ML-HSE06 with spin–orbit coupling gives Al0.9375Ga0.0625As/In0.625Al0.375P on InP(001) (remark: this method failed a lab check) a hole barrier from the first layer into the second of 0.18 eV.

ML-HSE06 with spin–orbit coupling predicts that AlGaSb (93.75% Al)/InP, strained to GaSb (001) (remark: this method failed a lab check) has a hole barrier from the first layer into the second of 0.47 eV.

ML-HSE06 with spin–orbit coupling gives AlP/MgS on Cd0.375Mg0.625S(001) (remark: this method failed a lab check) a hole barrier from the first layer into the second of 1.81 eV.

ML-HSE06 with spin–orbit coupling predicts that InGaAs (43.75% In)/In₀.₃₇₅Al₀.₆₂₅As₀.₇₅P₀.₂₅, strained to GaAs (001) (remark: this method failed a lab check) has a hole barrier from the first layer into the second of 0.48 eV.

ML-HSE06 with spin–orbit coupling gives In₀.₆₈₇₅Al₀.₃₁₂₅As₀.₄₃₇₅P₀.₅₆₂₅/InGaP (62.5% In), strained to In₀.₈₁₂₅Ga₀.₁₈₇₅P (110) (remark: this method failed a lab check) a hole barrier from the first layer into the second of 0.07 eV.

ML-HSE06 with spin–orbit coupling predicts that In₀.₆₈₇₅Al₀.₃₁₂₅As₀.₉₃₇₅P₀.₀₆₂₅/In₀.₁₈₇₅Al₀.₈₁₂₅As₀.₅Sb₀.₅, strained to InP (001) (remark: this method failed a lab check) has a hole barrier from the first layer into the second of -0.27 eV.

ML-HSE06 with spin–orbit coupling predicts that In0.5Ga0.5As/In0.1875Al0.8125As0.25Sb0.75 on GaP(001) (remark: this method failed a lab check) has a hole barrier from the first layer into the second of -0.49 eV.

ML-HSE06 with spin–orbit coupling predicts that In0.1875Ga0.8125As0.9375Sb0.0625/InP on GaAs(110) (remark: this method failed a lab check) has a hole barrier from the first layer into the second of 0.44 eV.

ML-HSE06 with spin–orbit coupling gives AlAsSb (75% Sb)/In₀.₇₅Al₀.₂₅As₀.₁₂₅P₀.₈₇₅, strained to Ge (110) (remark: this method failed a lab check) a hole barrier from the first layer into the second of 0.92 eV.

ML-HSE06 with spin–orbit coupling gives Al₀.₂₅Ga₀.₇₅As₀.₇₅P₀.₂₅/Ge, strained to GaAs (001) (remark: this method failed a lab check) a hole barrier from the first layer into the second of -0.81 eV.

ML-HSE06 with spin–orbit coupling gives AlAs0.375P0.375Sb0.25/In0.875Al0.125P on In0.8125Al0.1875P(001) (remark: this method failed a lab check) a hole barrier from the first layer into the second of 0.30 eV.

ML-HSE06 with spin–orbit coupling gives In₀.₈₁₂₅Al₀.₁₈₇₅As₀.₃₇₅P₀.₆₂₅/CdS, strained to InP (001) (remark: this method failed a lab check) a hole barrier from the first layer into the second of 1.02 eV.

ML-HSE06 with spin–orbit coupling gives InAsSb (25% Sb)/AlGaSb (93.75% Al), strained to GaSb (001) (remark: this method failed a lab check) a hole barrier from the first layer into the second of 0.05 eV.

ML-HSE06 with spin–orbit coupling predicts that In0.3125Ga0.6875Sb/In0.25Ga0.75As0.5625Sb0.4375 on GaAs(110) (remark: this method failed a lab check) has a hole barrier from the first layer into the second of 0.58 eV.

ML-HSE06 with spin–orbit coupling predicts that Al0.0625Ga0.9375N/In0.25Ga0.75N on GaN(10−10) (remark: this method failed a lab check) has a hole barrier from the first layer into the second of -0.28 eV.

ML-HSE06 with spin–orbit coupling gives SiGe (90.625% Ge)/SiGe (28.125% Ge), strained to Si₀.₄₃₇₅Ge₀.₅₆₂₅ (001) (remark: this method failed a lab check) a hole barrier from the first layer into the second of 0.53 eV.

ML-HSE06 with spin–orbit coupling gives InGaAs (12.5% In)/Ge, strained to GaSb (001) (remark: this method failed a lab check) a hole barrier from the first layer into the second of -0.44 eV.

ML-HSE06 with spin–orbit coupling gives AlP0.8125Sb0.1875/AlAs0.625P0.375 on GaAs(001) (remark: this method failed a lab check) a hole barrier from the first layer into the second of 0.25 eV.

ML-HSE06 with spin–orbit coupling predicts that CdSTe (6.25% Te)/Al₀.₂₅Ga₀.₇₅As₀.₇₅Sb₀.₂₅, strained to InP (001) (remark: this method failed a lab check) has a hole barrier from the first layer into the second of -1.30 eV.

ML-HSE06 with spin–orbit coupling gives AlP/CdSTe (25% Te), strained to InP (001) (remark: this method failed a lab check) a hole barrier from the first layer into the second of 0.07 eV.

ML-HSE06 with spin–orbit coupling gives AlAs0.125Sb0.875/Cd0.25Mg0.75S0.6875Te0.3125 on Al0.5625Ga0.4375Sb(001) (remark: this method failed a lab check) a hole barrier from the first layer into the second of 1.23 eV.

ML-HSE06 with spin–orbit coupling predicts that AlGaAs (12.5% Al)/InAlAs (31.25% In), strained to InP (001) (remark: this method failed a lab check) has a hole barrier from the first layer into the second of 0.41 eV.

ML-HSE06 with spin–orbit coupling gives Al₀.₈₇₅Ga₀.₁₂₅P₀.₈₁₂₅Sb₀.₁₈₇₅/InAlP (50% In), strained to GaAs (001) (remark: this method failed a lab check) a hole barrier from the first layer into the second of 0.38 eV.

ML-HSE06 with spin–orbit coupling predicts that In₀.₂₅Al₀.₀₆₂₅Ga₀.₆₈₇₅Sb/In₀.₀₆₂₅Al₀.₉₃₇₅P₀.₁₂₅Sb₀.₈₇₅, strained to In₀.₁₈₇₅Al₀.₈₁₂₅Sb (001) (remark: this method failed a lab check) has a hole barrier from the first layer into the second of 0.39 eV.